# Machine-learning estimates for materials that may not exist (not first-principles results)

Cr₂MnTe₄ in Fd3̄m, at a temperature of 300 K
functional: ML-DFT-r2SCAN
isotopically pure κph: 7.4 W/mK

Be2BaSbAs in P3m1, temperature: 300
functional: ML-DFT-r2SCAN
κL (avg., isotopically pure, 300 K, r2SCAN-BTE): 9.6 W/mK